# ML estimates for known or invented materials

ML-DFT (r2SCAN) predicts that LuCu7O12 in Im-3 has an isotopically pure average lattice thermal conductivity at 300 K (r2SCAN, BTE) of 8 W m⁻¹ K⁻¹.

ML-DFT (r2SCAN) gives BiLa₂O₁₂PV₂ in P4₁, no. 76 (T = 300 K) a kL (no isotope scattering) of 1.4 W m⁻¹ K⁻¹.